Surrogate-model predictions for real and hypothetical materials (not calculations):

When BiSnF₅ (#15) is calculated with ML-r2SCAN + spin-orbit coupling, the spin-splitting parameter α of the valence band is 0.0000 eV Å.
We ran ML-r2SCAN shifted to the HSE06 gap on SrBaNBr (#156) and found that its real part of the refractive index for E ∥ c at 589 nm is 2.23.
We ran ML-HSE06 + spin-orbit coupling on MgS0.8125Se0.1875/In0.3125Al0.6875As0.3125P0.6875 on In0.375Ga0.625As(001) and found that its predicted energy gap of MgS₀.₈₁₂₅Se₀.₁₈₇₅ is 3.93 eV.
We ran ML-r2SCAN on Ag₂AuSc₃O₆ (#167) and found that its electron m* (∥ c) is 0.71 m0.
When Be₃MgMnO₆ (#167) is calculated with ML-r2SCAN+U and HSE06, the optical refractive index is 2.00.
When Zr2TaTiSi2 (Immm) is calculated with ML-r2SCAN, the solar energy absorption of an opaque layer is 44.4 %.
We ran ML-r2SCAN on LuAl₃O₆ (#29) and found that its position of the strongest infrared absorption band is 558 cm⁻¹.
We ran ML-r2SCAN on Pt₅Al₃ (#63) and found that its interband contribution to ε2 at 1 eV is 37.3.
When RbLaTeSe (#160) is calculated with ML-r2SCAN+rVV10, the me* (DOS) is 1.56 m0.
We ran ML-r2SCAN+U on Mg₂CuNiAs₄O₁₄ (#2) and found that its magnetic energy difference ΔE = E_other − EFM (lowest-energy other order) is -3 meV per magnetic atom.
When Sr₇Pa₄MoF₄₄ (#1) is calculated with ML-r2SCAN, the predicted lowest direct bandgap is 1.36 eV.
When Be₃Se₂S (#71) is calculated with ML-r2SCAN, the F_vib(600 K) is -60 meV per atom.
When B₁₀H₁₀F₆O (#2) is calculated with ML-r2SCAN+rVV10, the valence-band separation Ev1 − Ev2 is 0.021 eV.
We ran ML-r2SCAN on Nb₃Mo₃N (#227) and found that its Debye temperature TD is 465 K.
We ran ML-r2SCAN on Zr2RuAl3 (I-4m2) and found that its maximum on-site magnetic moment is 0.204 μB.
When YUO₅ (#15) is calculated with ML-r2SCAN, the energy separation to the next conduction band of the same spin is 0.03 eV.
We ran ML-r2SCAN + spin-orbit coupling on BaGe₂O₅ (#15) and found that its spin splitting of the valence band is 0.00 meV.
We ran ML-r2SCAN+rVV10 with HSE06 band edges on AlAsO₄(0001) deposited on ThO₂(111) and found that its conduction-band offset (AlAsO₄ minus ThO₂) is -1.32 eV.
When Ca₂MgIr₃Ge₄ (#115) is calculated with ML-r2SCAN, the solar energy absorption of an opaque layer is 35.4 %.
We ran ML-HSE06 on Na₃MoO₄Cl (#129) and found that its electronic polarizability αe is 11.7 Å³ per formula unit.
We ran ML-r2SCAN+rVV10 on FeMnAuP (Amm2) and found that its D(EF) is 0.364 per eV per atom.
When Sc₄PdAu₂Zn (#166) is calculated with ML-r2SCAN, the modulus of hydrostatic compression is 109 GPa.
When Mo₂Se₃S₄ (#5) is calculated with ML-r2SCAN + spin-orbit coupling, the spin-splitting coefficient α for conduction electrons is 0.1128 eV Å.
When a Zn(0001)/MgF₂(100) Schottky contact is calculated with ML-r2SCAN+rVV10 with HSE06 band edges (remark: this method failed a lab check), the p-type SBH is 7.29 eV.
We ran ML-r2SCAN+U shifted to the HSE06 gap on CdNd₃Mn₄O₁₀ (#4) (remark: 4f levels left out) and found that its predicted absorption edge offset above Eg is 0.245 eV.
We ran ML-r2SCAN+rVV10 on P-6m2 MoP(10-11) on P21/c SrBiO3(10-1) and found that its closest atomic contact across the interface is 1.83 angstrom.
When CdScAlS₄ (#82) is calculated with ML-r2SCAN, the r2SCAN band gap without spin-orbit coupling is 2.91 eV.
When P2TeSe6 (C2/m) is calculated with ML-r2SCAN+rVV10, the magnetic moment per atom is 0.000 μ_B/atom.
When SrMnZnF₆ (#14) is calculated with ML-r2SCAN, the largest local spin moment inside an integration sphere is 4.24 μB.
When CuCa₂P₂N₅ (#20) is calculated with ML-r2SCAN, the modulus of elasticity in tension is 172 GPa.
When Ba₃Ir₄Si₄ (#217) is calculated with ML-r2SCAN, the reflectance dip wavelength is 543 nm.
We ran ML-r2SCAN on Cu₂TeAu₂ (#194) and found that its cohesion energy is 3.33 eV atom⁻¹.